Estimates, from a fitted model

For each compound: ML-estimated refraction index; ML-estimated shear modulus [GPa]; ML-estimated formation enthalpy [eV/atom]
Rb2NaTiF6 is 1.4, 23, -3.37
Na₀.₉₄K₀.₀₆ZnF₃ is 1.4, 33, -2.80
Ni(HSe)₂ is 2.9, 15, -0.22
RbH₄SiN₃ is 1.7, 23, -0.61
ZrTlV₃S₄O₂₀ is 1.8, 29, -2.02
CaGa₂SnO₆ is 1.9, 58, -2.41
CaICl is 1.8, 9, -2.30
Sn6SbTe10 (P3221) is 3.6, 15, -0.25